Neural-network predictions for real and hypothetical materials:

ML-r2SCAN with HSE06 band edges predicts that ScB2 on β-Ga2O3(100) (remark: this method failed a lab check) has an electron barrier of 0.13 eV.

ML-r2SCAN with HSE06 band edges predicts that a C substitutional on N (CN) in MnScZrN3 (space group R3m) (remark: further charges may be stable) has a transition level above valence band (+1/0) of 0.32 eV.